Machine-learning estimates, not calculations

| crystal | method | remark | work per unit area to separate the interface into two free surfaces [J/m²] |
|---|---|---|---|
| RuB2 (110) grown on tetragonal BaTiO3 (110) | surrogate r2SCAN+rVV10 | this method failed a lab check: work of separation | 1.98 |
| P4/mbm Mo3B2(201) on P4/mmm CoPt(001) | surrogate r2SCAN+rVV10 | - | 4.84 |
| P6322 BaAl2O4(0001) on R-3m Ca2AsI(0001) | surrogate r2SCAN+rVV10 | - | 0.24 |
| Pt3Ge2 (100) grown on Hf5Te4 (100) | surrogate r2SCAN+rVV10 | - | 1.75 |